These calculated values have been blurred a little, so none is exact

wurtzite AlN in P63mc, Zn on Al's site next to Zn on Al's site
functional: approximate HSE
E_b for (Zn_{Al}-Zn_{Al})• from Zn_{Al}× + Zn_{Al}• (energy released on pairing): 0.05 eV

monoclinic HfO2 in P21/c, Ba on Hf's site next to C on O's site
functional: approximate HSE
remark: the host may rearrange around Ba_Hf–C_O(+4); Ba_Hf–C_O(+4) may not be converged
charge-state transition level (2+/4+) referenced to the VBM: 2.16 eV

GaAs, nearest-neighbor Se_{As}–Sn_{Ga} pair
functional: approximate HSE
E_b for E_F = E_v + E_g/2 (energy released on pairing): -0.74 eV

diamond cubic Si in Fd-3m, Au on Si's site next to interstitial Fe
functional: approximate HSE
E_b for (Au_{Si}-Fe_{i})× from Au_{Si}′ + Fe_{i}• (energy released on pairing): 1.21 eV